# Surrogate-model predictions for possibly hypothetical materials

ML-r2SCAN+rVV10 predicts that orthorhombic ordered GaAs0.75P0.25 (Pmm2) (at 300 K) has a lattice thermal conductivity along [001] of 36 W/(m K). ML-DFT (r2SCAN) predicts that rhombohedral ordered Mg2Sn0.5Ge0.5 (R-3m) (at 300 K) has a lattice thermal conductivity along [001] of 5.0 W/(m K). ML-DFT (r2SCAN) gives hexagonal Cl2 F12 Ra7 (P-6) (at 300 K) a lattice thermal conductivity along [001] of 1.32 W/(m K). ML-r2SCAN+rVV10 gives monoclinic Ba1 In2 Se4 (P21) (at 300 K) a lattice thermal conductivity along [001] of 1.06 W/(m K).